YS contact to CdSe(0001)
functional: ML-r²SCAN with HSE06 band edges
remark: this method failed a lab check
electron barrier: -0.3 eV

TaNi2 contact to In2AsP(001)
functional: ML-r²SCAN with HSE06 band edges
remark: this method failed a lab check
electron barrier: 0.0 eV

YRh contact to O-terminated diamond(110)
functional: ML-r²SCAN with HSE06 band edges
remark: this method failed a lab check
electron barrier: 3.9 eV

TaRu on 6H-SiC(000-1)
functional: ML-r²SCAN with HSE06 band edges
remark: this method failed a lab check
electron barrier: 1.0 eV

TiOs contact to AlP(001)
functional: ML-r²SCAN with HSE06 band edges
remark: this method failed a lab check
electron barrier: 0.6 eV

Nb3Ga on CdSe(0001)
functional: ML-r²SCAN with HSE06 band edges
remark: this method failed a lab check
electron barrier: -0.4 eV

LaNi3 contact to InP(001)
functional: ML-r²SCAN with HSE06 band edges
remark: this method failed a lab check
electron barrier: 0.0 eV

La2Ni3 contact to Ge(111)
functional: ML-r²SCAN with HSE06 band edges
remark: this method failed a lab check
electron barrier: 0.5 eV

HfB2 on InAlP2(001)
functional: ML-r²SCAN with HSE06 band edges
remark: this method failed a lab check
electron barrier: 1.0 eV

CoSi contact to 3C-SiC(001)
functional: ML-r²SCAN with HSE06 band edges
remark: this method failed a lab check
electron barrier: 0.5 eV

ZrZn on AlN(000-1)
functional: ML-r²SCAN with HSE06 band edges
remark: this method failed a lab check
electron barrier: 1.9 eV

YAu contact to GaN(0001)
functional: ML-r²SCAN with HSE06 band edges
remark: this method failed a lab check
electron barrier: 1.1 eV

HfZn2 contact to InAlAs2(001)
functional: ML-r²SCAN with HSE06 band edges
remark: this method failed a lab check
electron barrier: 0.5 eV

VH2 contact to InP(001)
functional: ML-r²SCAN with HSE06 band edges
remark: this method failed a lab check
electron barrier: 0.2 eV

Ta5As4 contact to AlGaN2(10-10)
functional: ML-r²SCAN with HSE06 band edges
remark: this method failed a lab check
electron barrier: 1.7 eV

LaGa2 contact to GaN(000-1)
functional: ML-r²SCAN with HSE06 band edges
remark: this method failed a lab check
electron barrier: 1.0 eV